Provenance: each value below was estimated by a machine-learned model emulating the named method, and none was calculated or measured. Some random noise has been added.

For a system consisting of Bi at a site normally held by Si at the junction of diplatinum silicide and SiGe(100) (remark: an idealized interface), the ML-predicted DFT (r2SCAN) segregation energy (final minus initial energy as the dopant leaves the semiconductor interior for the best interface site) is 0.2 eV.
The ML-predicted hybrid DFT (HSE06) functional places the binding energy Eb (isolated defects minus complex) for neutral defects for a B vacancy complexed with Hf on the B site in zinc-blende BN at 5.5 eV.
The binding energy of the complex (neutral pair from neutral constituents, positive if bound) for the N_{P}-Ru_{i} associate in gallium(III) phosphide, according to ML-predicted hybrid DFT (HSE06), is 1.2 eV.
The ML-predicted hybrid DFT (HSE06) value of the binding energy (positive if they attract) (between neutral defects) for niobium at an interstitial site neighboring a sulfur atom occupying an oxygen lattice site (Nb_i–S_O) in quartz (silica) (P3221, no. 154) is 0.6 eV.
For a complex of scandium substituting for copper and an aluminum interstitial defect in cuprite Cu2O, the binding energy (positive if they attract) (between neutral defects) at the ML-predicted hybrid DFT (HSE06) level of theory is 2.1 eV.
For Cl on Te's site next to interstitial S in zinc-blende CdTe (F-43m), ML-predicted hybrid DFT (HSE06) gives the pair binding energy (isolated defects minus complex) for neutral pair from neutral constituents as about 1.48 eV.
Here the interface segregation energy (lowest-energy interface site minus semiconductor bulk site) for an interstitial Mn atom at an interface site in the zinc (hcp)/silicon(100) stack (remark: an idealized interface) is given by ML-predicted DFT (r2SCAN) as about -1.8 eV.
The neutral binding energy (referenced to the two isolated neutral defects, positive if pairing is favoured) for a complex of substitutional W on the Mo site and an added N atom on top of the layer at nearest-neighbour separation in molybdenum diselenide monolayer, according to ML-predicted hybrid DFT (HSE06), is about 0.6 eV.
Next is the Zn$_\text{Ge}$-P$_\text{Ge}$ associate in zinc-blende SiGe (ordered alloy structure), where ML-predicted hybrid DFT (HSE06) puts the binding energy (positive if they attract) (between neutral defects) at 1.3 eV.
Note on nickel(111) on zirconia(100) (polar orthorhombic hafnia structure) with 2.6e14 atoms/cm² of C trapped beneath the film (remark: this method failed a lab check: a work of adhesion's change between two substrates): interfacial work of separation with ML-predicted r²SCAN+rVV10 is 1.5 J m-2.
